Estimates, from a fitted model

ML-estimated compression modulus [GPa]
FeSeO3 66
cubic Ni0.7Zn0.3S2 (Pa-3) 90
NaSm3As4O15 100
LaMn3Ge2 84
B8Ir3Se8 102
YPrO3 149
Yb2Se4O11 33.1
ZrSn2Ir2 165
PbIn 35.9
Ba2CaCu2(BiO4)2 65
bismuth selenide chloride (BiSeCl) 30.0
LiLaOF2 99
MnZnGe 74
Ga6Eu 55
Tm10RuTi3 58
Sc6Si2Al 79
BaScSe3 53
Al0.8Co6.32W0.836Nb0.044 208
AlTb4S8 77
rhombohedral GaCaO2 (R-3m) 102
Mn8Nb3 148
monoclinic VPO (P2_1/c) 183
CaCd3Ti4O12 189
EuNiF2 76
monoclinic Ca0.97Ti0.52Zr0.15Si1.35O5 (C2/c) 125
Ca7As3Co3N2F5 71
Ba6Y6V4O25 93
MnPt12 266
Ti8GaMo4 154
ZnSbPt 123
cubic In2.085S2.8O0.2 (Fd-3m) 71
hexagonal Zr3Sn0.5Ge0.5C2 (P6_3/mmc) 160